## SrV₂O₆(001) slab (space group C222)
ML-DFT-r2SCAN results
adsorption energy of C by r2SCAN: 4.77 eV

## Pt(110) (Fm3̄m)/MoS₂(0001) (R3m) Schottky contact
ML-r2SCAN+rVV10 with HSE06 band edges results
remark: this method failed a lab check
electron barrier: 0.68 eV